Q: What does ML-r2SCAN give for Au2Pt6Ge (P2/m)?
A: The predicted band-gap energy is 0.0 eV.

Q: What does ML-r2SCAN give for Be4Hg3Bi2Te3Se7 (Fdd2)?
A: The predicted band-gap energy is 1.0 eV.